1. cubic RbCl(100) on top of orthorhombic Ag<sub>2</sub>GeS<sub>3</sub>(100): ML-r2SCAN+rVV10 with HSE06 band edges valence band step from the substrate to the film -1.6 eV
2. (100)-oriented tetragonal SrHfPt<sub>2</sub> surface (P4/mmm): ML-DFT-r2SCAN work function φ 3.6 eV